Machine-learning estimates, not calculations

Pm-3m NiAl(110) on P-3m1 Ta2C(01-11) was studied in ML-estimated r2SCAN+rVV10, where its work per unit area to separate the interface into two free surfaces equals 3.33 J/m2.
P63/mmc Mg(0001) on P-3m1 MgI2(0001) was studied in ML-estimated r2SCAN+rVV10 (remark: this method failed a lab check: work of separation), where its work per unit area to separate the interface into two free surfaces equals 0.18 J/m2.
Within ML-estimated r2SCAN+rVV10, a Pd$_3$S (111) (Cmcm)/Hf (0001) (P6$_3$/mmc) junction is found to have a work per unit area to separate the interface into two free surfaces of 4.44 J/m2.
Within ML-estimated r2SCAN+rVV10, Pm-3m BaNbO3(111) on I4/m CsAgO(101) (remark: this method failed a lab check: work of separation) is found to have a work per unit area to separate the interface into two free surfaces of 0.9 J/m2.
an AlGaN$_2$ (100) (Pmc2$_1$) [wurtzite (11-20)]/YScO$_3$ (110) (Pnma) junction was studied in ML-estimated r2SCAN+rVV10, where its work per unit area to separate the interface into two free surfaces equals 2.72 J/m2.
Pnma Ni2Si(100) on Fm-3m NiSi2(110) was studied in ML-estimated r2SCAN+rVV10, where its work per unit area to separate the interface into two free surfaces equals 3.12 J/m2.
a PtCoO$_2$ (11$\bar{2}$0) (R$\bar{3}$m)/RbHoSe$_2$ (10$\bar{1}$4) (R$\bar{3}$m) junction was studied in ML-estimated r2SCAN+rVV10 (remark: this method failed a lab check: work of separation), where its work per unit area to separate the interface into two free surfaces equals 1.19 J/m2.
Within ML-estimated r2SCAN+rVV10, Pm-3m PrCd(100) on R-3m RbHoS2(11-20) (remark: this method failed a lab check: work of separation) is found to have a work per unit area to separate the interface into two free surfaces of 1.21 J/m2.
Within ML-estimated r2SCAN+rVV10, a CoB (001) (Pnma)/Ti$_2$AlN (0001) (P6$_3$/mmc) junction is found to have a work per unit area to separate the interface into two free surfaces of 6.4 J/m2.
Si-terminated Mo$_5$Si$_3$ (110) (W5Si3 type) covered by Ce (111) was studied in ML-estimated r2SCAN+rVV10 (remark: this method has passed no lab check, and failed one on pairs that react), where its reversible work per unit area to separate the interface into two free surfaces equals 3.08 J/m2.
Within ML-estimated r2SCAN+rVV10, a ZnGa$_2$O$_4$ (110) (Fd$\bar{3}$m)/Ag$_2$SeO$_4$ (011) (Fddd) junction is found to have a work per unit area to separate the interface into two free surfaces of 1.29 J/m2.
Within ML-estimated r2SCAN+rVV10, I-42d ZnGeAs2(110) on Fd-3m Si(100) is found to have a work per unit area to separate the interface into two free surfaces of 1.78 J/m2.
a TmTl (100) (Pm$\bar{3}$m)/Si (100) (Fd$\bar{3}$m) junction was studied in ML-estimated r2SCAN+rVV10 (remark: this method failed a lab check: work of separation), where its work per unit area to separate the interface into two free surfaces equals 3.61 J/m2.
Within ML-estimated r2SCAN+rVV10, a ZrS (001) (P4/nmm)/GaF$_3$ (01$\bar{1}$2) (R$\bar{3}$c) junction (remark: this method failed a lab check: work of separation) is found to have a work per unit area to separate the interface into two free surfaces of 0.98 J/m2.
Cmcm CaTi2O4(021) on Fm-3m NbN(100) was studied in ML-estimated r2SCAN+rVV10, where its work per unit area to separate the interface into two free surfaces equals 2.66 J/m2.
Within ML-estimated r2SCAN+rVV10, I41/amd HfSiO4(101) on P4/nmm Bi2OS2(001) is found to have a work per unit area to separate the interface into two free surfaces of 0.66 J/m2.
Within ML-estimated r2SCAN+rVV10, a TiSb$_2$ (101) (I4/mcm)/Ru$_5$Si$_3$ (010) (Pbam) junction is found to have a work per unit area to separate the interface into two free surfaces of 2.85 J/m2.
a CuAu$_3$ (110) (Pm$\bar{3}$m)/TiAl (101) (P4/mmm) junction was studied in ML-estimated r2SCAN+rVV10, where its work per unit area to separate the interface into two free surfaces equals 3.23 J/m2.
a CuAu (001) (P4/mmm)/LaB$_6$ (111) (Pm$\bar{3}$m) junction was studied in ML-estimated r2SCAN+rVV10, where its work per unit area to separate the interface into two free surfaces equals 2.43 J/m2.
a Mo (100) (Im$\bar{3}$m)/CuGaSe$_2$ (110) (I$\bar{4}$2d) junction was studied in ML-estimated r2SCAN+rVV10 (remark: this method failed a lab check: work of separation), where its work per unit area to separate the interface into two free surfaces equals 2.61 J/m2.
Within ML-estimated r2SCAN+rVV10, a Sr$_4$P$_2$O (001) (I4/mmm)/CdAs$_2$O$_6$ (10$\bar{1}$2) (P$\bar{3}$1m) junction is found to have a work per unit area to separate the interface into two free surfaces of 2.27 J/m2.
I4/mmm Y2BiO2(001) on Pm-3m LaPb3(110) was studied in ML-estimated r2SCAN+rVV10, where its work per unit area to separate the interface into two free surfaces equals 1.86 J/m2.
a MoS$_2$ (0001) (R3m)/LaOF (101) (P4/nmm) junction was studied in ML-estimated r2SCAN+rVV10, where its work per unit area to separate the interface into two free surfaces equals 0.34 J/m2.
Within ML-estimated r2SCAN+rVV10, a Si$_3$Ge (110) (P$\bar{4}$m2) [diamond structure (100)]/KMgH$_3$ (100) (Pm$\bar{3}$m) junction is found to have a work per unit area to separate the interface into two free surfaces of 1.28 J/m2.
Within ML-estimated r2SCAN+rVV10, an AuZn (100) (Pm$\bar{3}$m)/CdTe (110) (F$\bar{4}$3m) junction (remark: this method failed a lab check: work of separation) is found to have a work per unit area to separate the interface into two free surfaces of 0.86 J/m2.
a ZnIn$_2$Te$_4$ (100) (I$\bar{4}$)/Ag$_2$ZnSnS$_4$ (001) (I$\bar{4}$2m) junction was studied in ML-estimated r2SCAN+rVV10, where its work per unit area to separate the interface into two free surfaces equals 0.33 J/m2.
a WN (0001) (P$\bar{6}$m2)/SrUO$_4$ (01$\bar{1}$2) (R$\bar{3}$m) junction was studied in ML-estimated r2SCAN+rVV10 (remark: this method failed a lab check: work of separation), where its work per unit area to separate the interface into two free surfaces equals 2.54 J/m2.
a WS$_2$ (0001) (P6$_3$/mmc)/Bi$_2$Te$_2$Se (0001) (R$\bar{3}$m) junction was studied in ML-estimated r2SCAN+rVV10, where its work per unit area to separate the interface into two free surfaces equals 0.25 J/m2.
Within ML-estimated r2SCAN+rVV10, a MoTe$_2$ (0001) (P6$_3$/mmc)/RbLuSe$_2$ (11$\bar{2}$0) (R$\bar{3}$m) junction is found to have a work per unit area to separate the interface into two free surfaces of 0.31 J/m2.
Within ML-estimated r2SCAN+rVV10, Pmn21 Cu2CdGeS4(010) on Pmn21 Cu2HgSiS4(010) is found to have a work per unit area to separate the interface into two free surfaces of 0.78 J/m2.
I222 Ag2BaSnS4(001) on Fm-3m Tl2PtCl6(100) was studied in ML-estimated r2SCAN+rVV10, where its work per unit area to separate the interface into two free surfaces equals 0.4 J/m2.
Pm-3m BaNbO3(110) on Fd-3m ScNi2(111) was studied in ML-estimated r2SCAN+rVV10, where its work per unit area to separate the interface into two free surfaces equals 2.13 J/m2.